Estimated by a model fitted to DFT

2H-MoS2 [P63/mmc], O_S–Li_i / ML-HSE06 / binding energy E_b (E_F = E_v + E_g/2, positive means attraction): 0.09 eV
monoclinic HfO2 [P21/c], interstitial F next to interstitial Ni / ML-predicted HSE06 / binding energy E_b (neutral pair from neutral constituents, positive means attraction): 2.64 eV
rhombohedral LaAlO3 [R-3c], Na_Al–Ti_Al / estimated HSE06 (remark: shallow levels aren't counted) / E_c − ε(+3/+2): 5.21 eV
3C-SiC [F-43m], Ga_C–H_i / ML-predicted HSE06 / binding energy E_b (n-type limit, E_F = E_c, positive means attraction): 0.46 eV
N1 Ti1 [Fm-3m], diffusion of the Y_Ti-V_Ti complex, rock-salt / estimated r2SCAN / migration barrier: 4.13 eV
α-quartz SiO2 [P3221], vacancy of Si next to interstitial Na / ML-HSE06 / binding energy E_b ((V_Si–Na_i)^{+1} formed from V_Si^{0} + Na_i^{+1}, positive means attraction): 0.27 eV
C [Fd-3m], interstitial Zr diffusion, diamond-cubic, singly positive / estimated r2SCAN / migration barrier: 2.52 eV
anatase TiO2 [I41/amd], vacancy of O next to interstitial K / surrogate HSE06 / binding energy E_b (neutral pair from neutral constituents, positive means attraction): -0.1 eV
zinc-blende GaP [F-43m], Fe_Ga–O_P / estimated HSE06 (remark: shallow levels aren't counted) / ε(+1/0) − E_v: 0.14 eV
cubic GaAs, Cu_Ga–N_i / surrogate HSE06 (remark: shallow levels aren't counted) / ε(0/-1) − E_v: 0.23 eV
wurtzite AlN [P63mc], Fe_Al–Mg_Al / estimated HSE06 (remark: shallow levels aren't counted) / ε(+1/0) − E_v: 0.17 eV
zinc-blende GaSb, Zn_Ga–F_i / surrogate HSE06 (remark: shallow levels aren't counted) / ε(0/-2) − E_v: 0.36 eV